Estimates from a network trained on simulations for materials that may not exist:

Calculations on N migration by the vacancy mechanism in MgSc2PbN4 (space group I-42m) (charge: -3, path: the easiest) with ML-HSE06 on a learned potential's paths yield a migration barrier of 1.34 eV.
With ML-r2SCAN+rVV10 with HSE06 band edges, we obtain for monolayer MoSSe (S side down) on PdBi2 (remark: this method failed a lab check) an n-SBH of 0.19 eV.
Calculations on zinc selenide (110)/MgAl2C2(0001) with ML-r2SCAN+rVV10 (remark: this method failed a lab check) yield a work of separation of 0.53 J m⁻².
Calculations on In0.25Al0.125Ga0.625As/InAs on InP0.5625Sb0.4375(001) with ML-HSE06 with spin–orbit coupling (remark: this method failed a lab check) yield a valence-band edge of the first layer above that of the second layer of 0.22 eV.
With ML-r2SCAN, we obtain for Bi6Y4Dy3H3O18 (space group C2, no. 5) (at 300 kelvin) a lattice thermal conductivity κ_pure of isotopically pure material of 1.89 W/m-K.
With ML-r2SCAN+rVV10, we obtain for PuAgKS3 (space group Cmcm, no. 63) an effective hole mass of 1.84 m₀.
With ML-r2SCAN, we obtain for the (20-1) surface plane of Sn3Zn2Sc12N8 (space group P21/m, no. 11) a work function φ of 3.60 eV.
With an ML model of the study of a defect (r2SCAN, against HSE06's band edges), we obtain for hydrogen at an interstitial site in zinc metagermanate (space group R-3, no. 148) (remark: further charges may be stable) a defect formation enthalpy at mid-gap E_F under the growth conditions most favourable to the defect of 0.24 eV.